Approximate values: calculated results with some random noise added.

Note that the approximate r²SCAN+rVV10 with HSE06 band edges E_c(Sr3P2O8) - E_c(CoF2) for P42/mnm CoF2(101) covered by R-3m Sr3P2O8(0001) is about 4.4 eV.
The short answer is that the approximate r²SCAN+rVV10 with HSE06 band edges E_c(ZnAl2S4) - E_c(KTbS2) for R-3m KTbS2(0001) covered by Fd-3m ZnAl2S4(111) (remark: 4f levels left out) is about -0.4 eV.
The value we adopt for the approximate r²SCAN+rVV10 with HSE06 band edges E_c(TaBO4) - E_c(Rb2Te) of I41/amd TaBO4(100) on Fm-3m Rb2Te(110) is 0.77 eV.
Approximate r²SCAN+rVV10 with HSE06 band edges puts the E_c(HoN) - E_c(ZnSnF6) for R-3 ZnSnF6(11-20) covered by Fm-3m HoN(100) (remark: 4f levels left out) at about 0.2 eV.
The predicted E_c(Cu2ZnGeTe4) - E_c(BiOF) for I-4 Cu2ZnGeTe4(001) on P4/nmm BiOF(001), using approximate r²SCAN+rVV10 with HSE06 band edges, is -0.3 eV.
Using approximate r²SCAN+rVV10 with HSE06 band edges, we find that the E_c(MgTiO3) - E_c(NaMgF3) for Pnma NaMgF3(010) covered by R-3 MgTiO3(01-12) is -2.5 eV.
Based on approximate r²SCAN+rVV10 with HSE06 band edges, the E_c(BAs) - E_c(BiInO3) for Pna21 BiInO3(010) covered by F-43m BAs(110) is estimated at 0.18 eV.
